Approximate values from a learned model (not first-principles results):

In0.1875Ga0.8125As0.6875Sb0.3125/In0.625Al0.375P on GaAs(001) / ML-HSE06+SOC (remark: this method failed a lab check) / valence band discontinuity ΔE_v (positive if higher in In0.1875Ga0.8125As0.6875Sb0.3125) 1.17 eV
trigonal InNbO6Ru (#163) / ML-r²SCAN / plasma frequency ω_p 0.92 eV
monoclinic Bi2MnPdS10Sr4 (#4), carriers: electrons / ML-HSE06 with spin-orbit coupling where it matters, over all directions / electron effective mass m* 1.20 mₑ
a-Ti0.34La0.31Zr0.21Si0.14O1.845 / ML-r2SCAN with HSE06's shift (remark: a learned potential made the glass; this method failed a lab check) / estimated Tauc gap energy E_T 4.54 eV
monoclinic O4SiTe (#11) / ML-r2SCAN+D4 / bulk modulus B_0 41.7 GPa
orthorhombic Au4Cd11In9 (#65) / ML-r²SCAN / plasma frequency ω_p 5.91 eV
Sb(01-12)/single-layer MoS2 junction / ML-r2SCAN+rVV10 / work per unit area to rigidly separate the interface 0.36 J/m2
orthorhombic CaLa4RhRu (#65) / ML-r²SCAN / bulk modulus B_0 31.1 GPa
a-Ge0.51Sn0.34Zn0.15O1.85 / ML-r2SCAN+rVV10 (remark: a learned potential made the glass) / density 5.22 g/cm³
amorphous Nb49Si41Ta10 oxide / ML-r2SCAN with HSE06's shift (remark: a learned potential made the glass; this method failed a lab check) / estimated Tauc gap energy E_T 4.48 eV
Al(111)/single-layer MoSSe (Se side down) junction / ML-r2SCAN+rVV10 with HSE06 band edges (remark: this method failed a lab check) / barrier height Φ_Bn 0.68 eV
monoclinic ordered ZnTe0.5Se0.5 (#8), Li atom occupying a Zn lattice site (Li_{Zn}) / ML-HSE (remark: further charges may be stable) / transition level ε(0/-) measured from the VBM 0.03 eV
triclinic B4Bi2O10Zn(01-1) surface (#2), from the bulk band edges / ML-HSE / E_vac − E_VBM 7.15 eV
orthorhombic GeLa4N4O8Ti3 (#62) / ML-HSE / optical dielectric constant 6.00
BaZr0.75Ti0.25O3–SrHf0.25Ti0.75O3 heterointerface (substrate: GdScO3(001)) / an ML model of a dielectric-dependent hybrid+SOC (remark: this method failed a lab check) / conduction band discontinuity ΔE_c (positive if higher in SrHf0.25Ti0.75O3) -0.45 eV
a-Hf0.59Ti0.26La0.15O1.925 / ML-r2SCAN with HSE06's shift (remark: a learned potential made the glass; this method failed a lab check) / estimated Tauc gap energy E_T 4.42 eV